Calculated results with some random noise added

Si-I, Te_{Si}-Sb_{Si} associate by approximate hybrid DFT (HSE06) → binding energy (positive if they attract) (Sb_Si(+1) + Te_Si(0) → Sb_Si–Te_Si(+1)) 0.43 eV
C (No. 227), Ge_{C}-Be_{C} associate by approximate hybrid DFT (HSE06) → binding energy (positive if they attract) (Be_C(0) + Ge_C(0) → Be_C–Ge_C(0)) 3.36 eV
wurtzite AlN (P63mc), Hf on Al's site next to Hf on Al's site by approximate hybrid DFT (HSE06) → binding energy (positive if they attract) (Hf_Al(-1) + Hf_Al(0) → Hf_Al–Hf_Al(-1)) 1.67 eV
3C-SiC (F-43m), vacancy of C next to a vacancy of C by approximate hybrid DFT (HSE06) → binding energy (positive if they attract) (Fermi level at the conduction band's bottom) 1.65 eV
monoclinic HfO2, Sn_{Hf}-S_{O} associate by approximate hybrid DFT (HSE06) (remark: a level of S_O–Sn_Hf may be missing) → binding energy (positive if they attract) (between neutral defects) 1.32 eV
theta-Al2O3 (C2/m), Mg on Al's site next to a vacancy of O by approximate hybrid DFT (HSE06) → binding energy (positive if they attract) (Mg_Al(-1) + v_O(0) → Mg_Al–v_O(-1)) 0.37 eV
InGaZnO4 (No. 10), H_{i}-Zn_{Ga} associate, ordered alloy phase by approximate hybrid DFT (HSE06) → binding energy (positive if they attract) (Fermi level at mid-gap) 0.82 eV
sinoite (Si2N2O), B_{Si}-Al_{Si} associate by approximate hybrid DFT (HSE06) → binding energy (positive if they attract) (Al_Si(0) + B_Si(0) → Al_Si–B_Si(0)) 0.6 eV
cubic GaAs, In_{Ga}-Cu_{Ga} associate by approximate hybrid DFT (HSE06) → binding energy (positive if they attract) (Cu_Ga(0) + In_Ga(0) → Cu_Ga–In_Ga(0)) -0.14 eV
cubic BAs, Si_{B}-Si_{As} associate by approximate hybrid DFT (HSE06) → binding energy (positive if they attract) (Fermi level at the conduction band's bottom) 0.82 eV
wurtzite GaN, P_{N}-Mn_{Ga} associate by approximate hybrid DFT (HSE06) → binding energy (positive if they attract) (Mn_Ga(+1) + P_N(0) → Mn_Ga–P_N(+1)) 1.15 eV
MgO (Fm-3m), F on O's site next to Li on Mg's site by approximate hybrid DFT (HSE06) → binding energy (positive if they attract) (F_O(+1) + Li_Mg(-1) → F_O–Li_Mg(0)) 0.97 eV
wurtzite ZnO (P63mc), Cu on Zn's site next to a vacancy of O by approximate hybrid DFT (HSE06) → binding energy (positive if they attract) (Cu_Zn(0) + v_O(+2) → Cu_Zn–v_O(+2)) 0.64 eV
monoclinic ZrO2 (P21/c), C on O's site next to interstitial F by approximate hybrid DFT (HSE06) (remark: C_O–F_i(0) can rearrange into a lower defect; the host may rearrange around C_O–F_i(0); C_O–F_i can rearrange into a lower defect; F_i can rearrange into a lower defect) → binding energy (positive if they attract) (C_O(+1) + F_i(-1) → C_O–F_i(0)) 1.7 eV
β-Ga2O3, S_{O}-Cl_{O} associate by approximate hybrid DFT (HSE06) → binding energy (positive if they attract) (Cl_O(+1) + S_O(0) → Cl_O–S_O(+1)) 0 eV
2H-WSe2, Re_{W}-N_{Se} associate by approximate hybrid DFT (HSE06) (remark: the donor level of Re_W is probably too deep) → binding energy (positive if they attract) (N_Se(-1) + Re_W(+1) → N_Se–Re_W(0)) 0.44 eV
hexagonal La2O3, Zr_{La}-Sr_{La} associate by approximate hybrid DFT (HSE06) (remark: the host may rearrange around Sr_La–Zr_La(+1)) → binding energy (positive if they attract) (Sr_La(0) + Zr_La(+1) → Sr_La–Zr_La(+1)) 0.5 eV
cubic Sc2O3 (Ia-3), N on O's site next to Zr on Sc's site by approximate hybrid DFT (HSE06) → binding energy (positive if they attract) (between neutral defects) 3.72 eV
HfSiO4 (No. 141), Y_{Hf}-Ti_{Hf} associate by approximate hybrid DFT (HSE06) → binding energy (positive if they attract) (between neutral defects) -0.34 eV
rutile SnO2 (P42/mnm), N on O's site next to Zn on Sn's site by approximate hybrid DFT (HSE06) (remark: N_O(+4) may not be converged; the host may rearrange around N_O(+4)) → binding energy (positive if they attract) (N_O(+4) + Zn_Sn(-1) → N_O–Zn_Sn(+3)) 6.21 eV
CaF2 (Fm-3m), vacancy of Ca next to interstitial F by approximate hybrid DFT (HSE06) → binding energy (positive if they attract) (v_Ca(-2) + F_i(0) → v_Ca–F_i(-2)) -0.18 eV
zincblende SiGe (No. 216), O_{i}-V_{Ge} associate, ordered alloy phase by approximate hybrid DFT (HSE06) (remark: v_Ge–O_i(-2) can rearrange into a lower defect; the host may rearrange around v_Ge–O_i(-2); v_Ge–O_i can rearrange into a lower defect; v_Ge(-3) can rearrange into a lower defect) → binding energy (positive if they attract) (Fermi level at the conduction band's bottom) 2.23 eV
c-In2O3, F_{i}-Sn_{In} associate by approximate hybrid DFT (HSE06) (remark: F_i can rearrange into a lower defect) → binding energy (positive if they attract) (Sn_In(+1) + F_i(-1) → Sn_In–F_i(0)) 0.06 eV
α-quartz SiO2 (No. 154), Sn_{Si}-Sn_{Si} associate by approximate hybrid DFT (HSE06) → binding energy (positive if they attract) (between neutral defects) -0.05 eV